# Learned estimates of DFT results for materials that may not exist

ML-r²SCAN+rVV10 gives Pnnm CuSe2(001) on P21/c Pt5Se4(001) a d_min (film–substrate) of 2.44 Å.